Rough figures, taken from calculations and perturbed at random.

According to approximate HSE06, the energy at the top of the highest solute-atom jump for diffusion of the P_Si-Vac_Si complex in 3C-SiC (net charge 0, unpaired electrons: 1) equals 5.11 eV.
With exchange and correlation described by approximate HSE06, the energy at the top of the highest solute-atom jump for F migration by the vacancy mechanism in ZrSiO4 (I41/amd, zircon-type, on O's site, paired with a vacancy of O, charge +3) (remark: The r2SCAN search in 324 sites also met a path whose top is at only about 2.3 eV) is 3.21 eV.
Entry for C migration by the vacancy mechanism in Y2O3 (Ia-3, bixbyite, on O's site, paired with a vacancy of O, charge 0): approximate r2SCAN energy at the top of the highest solute-atom jump = about 2.32 eV.
The entry for diffusion of the Cu_Ir-Vac_Ir complex in fcc Ir records the approximate r2SCAN energy at the top of the highest solute-atom jump as about 0.43 eV.
